Estimates from a network trained on simulations (not simulated directly)

Within ML-r2SCAN meta-GGA, a (111)-oriented surface of cubic YZn3V4O12 (yttrium zinc vanadium oxide) [#204] is found to have a DFT-r2SCAN adsorption energy of atomic sulfur of -0.9 eV.

Within ML-RPBE, the tetragonal intermetallic ScMg4Zr2 (103) surface [#139] is found to have a H adsorption energy (RPBE) of -0.7 eV.